Note: every value here is a machine-learned estimate of the named method's result; none was calculated or measured. Some random noise has been added.

For a system consisting of a single Y atom replacing Ge in the first coordination shell of substitutional C in Ge (Fd-3m), the surrogate HSE06 neutral complex binding energy is about 1.23 eV.
Using surrogate HSE06, we find that the attachment energy (one extra neutral interstitial joining a neutral cluster, positive if bound) for the complex formed when one Zn atom in an interstitial position joins a vacant site bordered by two Ge in substitutional positions in silicon is 4.99 eV.
The value we adopt for the surrogate HSE06 pair binding energy of SiGe, ordered as zinc blende (the real alloy is random) with a single Hf interstitial sitting right next to the Ni-on-Si substitution (remark: all defects neutral) is about 2.41 eV.
The surrogate HSE06 value of the binding energy (energy released when two neutral defects form a neutral pair) for SiGe (F-43m) containing a single vanadium interstitial and Ta on the Si sublattice as nearest neighbours is 1.90 eV.
